These calculated values have been blurred a little, so none is exact.

The p-type Schottky barrier height that approximate r²SCAN+rVV10 with HSE06 band edges assigns to 1L HfSe₂ contacted by Ru (101̄0) (remark: this method failed a lab check: a barrier's change between two contacts, against spectra) is about 0.6 eV.
For cubic Na (110) on cubic Dy₂O₃ (110) (remark: this method failed a lab check: a barrier's change between two metals on one substrate; 4f levels left out), approximate r²SCAN+rVV10 with HSE06 band edges gives the p-type Schottky barrier height as 4.26 eV.
Entry for YB₁₂ in contact with InGaP₂ (110) (remark: this method failed its lab check): approximate r²SCAN with HSE06 band edges p-type Schottky barrier height = 1.3 eV.
The predicted p-type Schottky barrier height for cubic HfN (100) on tetragonal Na₄OI₂ (001) (remark: this method failed a lab check: a barrier's change between two metals on one substrate), using approximate r²SCAN+rVV10 with HSE06 band edges, is 3.7 eV.
For reference, the approximate r²SCAN+rVV10 with HSE06 band edges p-type Schottky barrier height for Fm-3m HfB12(111) on P6322 BaAl2O4(0001) (remark: this method failed a lab check: a barrier's change between two metals on one substrate) is about 4.36 eV.
With approximate r²SCAN+rVV10 with HSE06 band edges, the p-type Schottky barrier height for tetragonal ZrS (001) on tetragonal Ag₂ZnSnS₄ (001) (remark: this method failed a lab check: a barrier's change between two metals on one substrate) is 0.66 eV.
For orthorhombic ScGe₂ (010) on SiC (100) [F4̄3m] (remark: this method failed a lab check: a barrier's change between two metals on one substrate), we find the approximate r²SCAN+rVV10 with HSE06 band edges p-type Schottky barrier height to be 1.65 eV.
Using approximate r²SCAN with HSE06 band edges, we find that the p-type Schottky barrier height for CoSn₂ in contact with SiGe (001) (remark: this method failed its lab check) is 0.5 eV.
For a system consisting of P63/mmc Os(10-10) on I41/a CaWO4(101) (remark: this method failed a lab check: a barrier's change between two metals on one substrate), the approximate r²SCAN+rVV10 with HSE06 band edges p-type Schottky barrier height is 3.36 eV.
Estimated p-type Schottky barrier height for LaPd3 on InAlAs2(001) (remark: this method failed its lab check) (approximate r²SCAN with HSE06 band edges): 0.87 eV.
At the approximate r²SCAN+rVV10 with HSE06 band edges level, the p-type Schottky barrier height for orthorhombic Ir₃Si₄ (100) on tetragonal Pr₂O₂Te (101) (remark: this method failed a lab check: a barrier's change between two metals on one substrate; 4f levels left out) is about 0.38 eV.
Within approximate r²SCAN with hybrid band edges, the valence band offset Ev(Ga₂AsP) − Ev(Si₁O₀.₄₄N₁.₀₄) for amorphous Si1O0.44N1.04 on Ga2AsP (remark: a learned potential made the glass; this method failed its lab check) comes to about 2.0 eV.
In this work, the p-type Schottky barrier height for Pm-3m ThTe(110) on P-1 Mg2V2O7(001) (remark: this method failed a lab check: a barrier's change between two metals on one substrate) at the approximate r²SCAN+rVV10 with HSE06 band edges level is 3.9 eV.
